Neural-network predictions for real and hypothetical materials:

Calculations on GaAl2P3 (Imm2) with ML-r2SCANh yield an enthalpy of formation of -0.71 eV/atom.
With ML-DFT-r2SCAN, we obtain for Mn5Zn8Cu3Si6Ir2 (P1) an enthalpy of formation of -0.20 eV/atom.
Calculations on YTiF6 (C2/m) with ML-r2SCAN+U yield an enthalpy of formation of -3.92 eV/atom.
Calculations on CdCl2·H2O (C2/m) with ML-r2SCAN+rVV10 yield an enthalpy of formation of -1.21 eV/atom.
With ML-DFT-r2SCAN, we obtain for TaPt6Al (P63/mmc) an enthalpy of formation of -0.75 eV/atom.
With ML-r2SCAN+rVV10, we obtain for Hf4GeC2 (Cmcm) an enthalpy of formation of -0.93 eV/atom.
With ML-DFT-r2SCAN, we obtain for Ho8Cu8BiPb7 (Fmm2) an enthalpy of formation of -0.45 eV/atom.
Calculations on SmAlSF4 (Cmcm) with ML-r2SCAN+rVV10 yield an enthalpy of formation of -3.58 eV/atom.
With ML-DFT-r2SCAN, we obtain for Sc11Mn12C18 (I-43m) an enthalpy of formation of -0.41 eV/atom.
With ML-DFT-r2SCAN, we obtain for LiHf8C5Bi4H2 (P2/m) an enthalpy of formation of -0.77 eV/atom.
Calculations on Zr4TiHfO12 (P21) with ML-DFT-r2SCAN yield an enthalpy of formation of -3.67 eV/atom.
Calculations on CuZn8 (I4/mmm) with ML-DFT-r2SCAN yield an enthalpy of formation of 0.02 eV/atom.